Calculated results with some random noise added

Q: What does approximate r2SCAN give for the -5 state of Y on the Hf site paired with a Hf vacancy in HfO2 (polar orthorhombic) (remark: The r2SCAN search in the smaller supercell gave a path whose top lies 0.7 eV above this path's highest saddle in that same cell; The guest and the vacancy have formal charges of one sign, so they may repel, and be kept together only by the definition)?
A: The hopping barrier for long-range diffusion (along [0 0 1]) is 2.14 eV.